Machine-learning estimates, not calculations

ML-estimated HSE06 gives the Al_Si-Pd_Si complex in diamond cubic Si a pair binding energy at total charge +1 of 1.25 eV.
ML-estimated HSE06 gives Fe at a Hf site paired with interstitial Co in monoclinic HfO2 (space group P21/c) an energy gain upon Fe_Hf(-2) + Co_i(+1) → Fe_Hf–Co_i(-1) of 1.24 eV.
surrogate HSE06 predicts that an extra, interstitial F atom paired with interstitial N in 4H-SiC has a neutral complex dissociation energy of 2.77 eV.
ML-HSE06 predicts that an interstitial Be atom and an extra H atom between lattice sites on neighbouring sites in α-GaN has a binding energy (attraction positive) for Be_i(+2) + H_i(-1) → Be_i–H_i(+1) of 2.06 eV.
ML-HSE06 predicts that Sn on Si's site next to a vacancy of Si in alpha-quartz SiO2 (space group P3221) has a binding energy of the pair in charge state -1 of 2.68 eV.